# Predictions of a model fitted to DFT

ML-r²SCAN with HSE06's shift run on amorphous Si72Te21Ga7 oxide (remark: a learned potential made the glass; this method failed a lab check) finished: refractive index at 633 nm = 1.635
ML-HSE06 + SOC run on junction between In0.3125Al0.6875As0.375P0.625 and In0.5Ga0.5As0.625P0.375 grown on GaAs(110) finished: predicted first layer's gap = 2.01 eV